Estimates, from a fitted model

# ML-estimated lattice constant c [ångströms]; ML-estimated Debye characteristic temperature [kelvin]
Co0.9Fe0.1NiGe (P63/mmc) | 5.95 369
Sr3S7PC (P6_3mc, No. 186) | 7.51 262
NaCuBi (P4/nmm, No. 129) | 9.76 181
CeSiPt2 (P6_222, No. 180) | 7.86 211
Bi2Te1.8384S1.0506O0.08I0.01 (R-3m) | 33.95 165
SmAgSn (P6_3mc, No. 186) | 7.45 263
TiNbCoO6 (P4_2/mnm, No. 136) | 7.19 614
C14 YbOs2 | 8.12 228